Machine-learning estimates (not first-principles results)

[ML-DFT-r2SCAN] Gd2MoGa4Sr2 in I4/mmm: plasma energy = 2.61 eV
[ML-DFT-r2SCAN] Pt2Ga2Si3 in C2/m: plasma energy = 4.86 eV
[ML-DFT-r2SCAN] ZnCo16Mo6Ir3 in Amm2: plasma energy = 2.12 eV
[ML-DFT-r2SCAN] Hf3IrAl3Ge2 in P-62m: plasma energy = 3.14 eV
[ML-DFT-r2SCAN] Ca2Ni6N in Fm-3m: plasma energy = 2.59 eV
[ML-DFT-r2SCAN] Ca4Ni3Rh in Pmm2: plasma energy = 2.74 eV
[ML-DFT-r2SCAN] Sc3Ta4MnFe4 in P4/mmm: plasma energy = 3.03 eV
[ML-DFT-r2SCAN] CaMg11Si in C2/m: plasma energy = 4.43 eV
[ML-DFT-r2SCAN] Li3CaB6C6 in P-31m: plasma energy = 3.25 eV
[ML-DFT-r2SCAN] La3Y3Zn7Sn6 in Cmmm: plasma energy = 2.40 eV
[ML-DFT-r2SCAN] Zr13NbCo3Au in P2/m: plasma energy = 2.13 eV
[ML-DFT-r2SCAN] Hf5S2 in C2/c: plasma energy = 2.03 eV
[ML-DFT-r2SCAN] Ru2WGe in I4/mmm: plasma energy = 4.57 eV
[ML-DFT-r2SCAN] Ba3B2 in C2/m: plasma energy = 1.87 eV
[ML-DFT-r2SCAN] Ca2Pd3Al4Si in P-4m2: plasma energy = 4.86 eV
[ML-DFT-r2SCAN] SrGaAu4Zn2 in R-3m: plasma energy = 5.87 eV